Output of a DFT surrogate for real and hypothetical materials (not calculations):

[ML-r²SCAN+rVV10 with HSE06 band edges] Fm-3m CsH(100) covered by P63/m PrBr3(10-11) (remark: 4f levels left out): valence offset (film less substrate) = -3.45 eV
[ML-r²SCAN+rVV10 with HSE06 band edges] P-4m2 AlInP2(100) [zincblende (110)] covered by C2/c Y2SiO5(20-1): valence offset (film less substrate) = -2.87 eV
[ML-r²SCAN with HSE06 band edges] CuSe2/β-Ga2O3(100) contact (remark: this method failed a lab check): electron barrier = 1.31 eV
[ML-r2SCAN] Zr21.8Ga5.3Al5.3Si2.8O64.9 glass (remark: a learned potential made the glass): static dielectric constant = 17.6